{"compound": "Sc9As3Ru4O8", "space_group": "R-3m", "system": "(01-18) facet", "method": "ML-r2SCAN meta-GGA", "work function [eV]": 3.3}
{"compound": "Ti9O2Cl4", "space_group": "P-3c1", "system": "(01-14) facet", "method": "ML-r2SCAN meta-GGA", "work function [eV]": 3.6}